Estimates from a network trained on simulations for materials that may not exist:

Task: estimate the ML-r²SCAN+rVV10 result for glassy Se₅₅Bi₂₈Ge₁₇ (remark: a learned potential made the glass).
Answer: ρ 5.61 g/cm³

Task: estimate the ML-r²SCAN+rVV10 result for glassy Ga₂O₃-ZrO₂-La₂O₃-CaO (39.4 mol% Ga₂O₃, 10.2 mol% CaO and 6.6 mol% La₂O₃, balance ZrO₂) (remark: a learned potential made the glass).
Answer: ρ 5.21 g/cm³

Task: estimate the ML-r²SCAN+rVV10 result for amorphous Si73Al27 oxynitride with 50% N (remark: a learned potential made the glass).
Answer: ρ 2.87 g/cm³

Q: What does ML-r²SCAN+rVV10 give for glassy Al₀.₇₂B₀.₂₈OxNy (N/(N+O) = 0.32) (remark: a learned potential made the glass)?
A: The ρ is 2.85 g/cm³.

Q: What does ML-r2SCAN meta-GGA give for melt-quenched amorphous Fe₇₈P₁₁Zr₇Co₄ (remark: a learned potential made the glass)?
A: The ρ is 7.32 g/cm³.

Task: estimate the ML-r²SCAN+rVV10 result for amorphous Ti55Sc45 oxide (remark: a learned potential made the glass).
Answer: ρ 3.91 g/cm³

Q: What does ML-r²SCAN+rVV10 give for amorphous B46Mo42Al12 oxide (remark: a learned potential made the glass)?
A: The ρ is 3.46 g/cm³.

Q: What does ML-r²SCAN+rVV10 give for glassy Se₃₃Ge₃₂Ga₂₃Sn₁₂ (remark: a learned potential made the glass)?
A: The ρ is 5.22 g/cm³.

Task: estimate the ML-r²SCAN+rVV10 result for glassy PbO-doped SiO₂ (16 mol% PbO) (remark: a learned potential made the glass).
Answer: ρ 3.23 g/cm³

Q: What does ML-r²SCAN+rVV10 give for glassy TaOxNy (N/(N+O) = 0.52) (remark: a learned potential made the glass)?
A: The ρ is 9.03 g/cm³.

Q: What does ML-r²SCAN+rVV10 give for glassy In₂O₃/Ga₂O₃-doped TeO₂ (13.2 mol% In₂O₃ and 6.6 mol% Ga₂O₃) (remark: a learned potential made the glass)?
A: The ρ is 5.65 g/cm³.

Q: What does ML-r²SCAN+rVV10 give for glassy HfO₂-Al₂O₃-TiO₂ (20 mol% TiO₂ and 17.6 mol% Al₂O₃, balance HfO₂) (remark: a learned potential made the glass)?
A: The ρ is 7.06 g/cm³.

Task: estimate the ML-r²SCAN+rVV10 result for glassy HfO₂-SrO-B₂O₃ (39.4 mol% SrO and 6.4 mol% B₂O₃, balance HfO₂) (remark: a learned potential made the glass).
Answer: ρ 6.72 g/cm³

Task: estimate the ML-r²SCAN+rVV10 result for glassy Al₀.₅₉Sc₀.₃₇Zr₀.₀₄OxNy (N/(N+O) = 0.43) (remark: a learned potential made the glass).
Answer: ρ 3.47 g/cm³

Q: What does ML-r²SCAN+rVV10 give for glassy TiO₂/P₂O₅-doped SnO₂ (14.4 mol% TiO₂ and 10.5 mol% P₂O₅) (remark: a learned potential made the glass)?
A: The ρ is 5.39 g/cm³.

Q: What does ML-r²SCAN+rVV10 give for glassy Hf₀.₅₁La₀.₄₉OxNy (N/(N+O) = 0.5) (remark: a learned potential made the glass)?
A: The ρ is 7.87 g/cm³.

Q: What does ML-r²SCAN+rVV10 give for glassy In₀.₆B₀.₄O₁.₅ (remark: a learned potential made the glass)?
A: The ρ is 5.42 g/cm³.

Task: estimate the ML-r2SCAN meta-GGA result for amorphous W77N12Ti11 (remark: a learned potential made the glass).
Answer: ρ 16.11 g/cm³

Task: estimate the ML-r²SCAN+rVV10 result for glassy Ti₀.₆₇Ge₀.₃B₀.₀₃OxNy (N/(N+O) = 0.9) (remark: a learned potential made the glass).
Answer: ρ 4.34 g/cm³

Q: What does ML-r²SCAN+rVV10 give for glassy La₂O₃-doped ZrO₂ (13 mol% La₂O₃) (remark: a learned potential made the glass)?
A: The ρ is 5.69 g/cm³.

Q: What does ML-r²SCAN+rVV10 give for glassy Ge₄₃Te₄₀As₁₇ (remark: a learned potential made the glass)?
A: The ρ is 5.36 g/cm³.

Task: estimate the ML-r²SCAN+rVV10 result for glassy Ba₀.₇₃Si₀.₂₄Zr₀.₀₃OxNy (N/(N+O) = 0.33) (remark: a learned potential made the glass).
Answer: ρ 5.11 g/cm³

Task: estimate the ML-r²SCAN+rVV10 result for glassy Nb₂O₅-Ta₂O₅-TiO₂-TeO₂ (20.8 mol% TiO₂, 19.2 mol% TeO₂ and 10.4 mol% Ta₂O₅, balance Nb₂O₅) (remark: a learned potential made the glass).
Answer: ρ 4.82 g/cm³

Task: estimate the ML-r²SCAN+rVV10 result for glassy ZrO₂-Ta₂O₅-BaO-Al₂O₃ (17.9 mol% BaO, 14.3 mol% Ta₂O₅ and 4.8 mol% Al₂O₃, balance ZrO₂) (remark: a learned potential made the glass).
Answer: ρ 5.97 g/cm³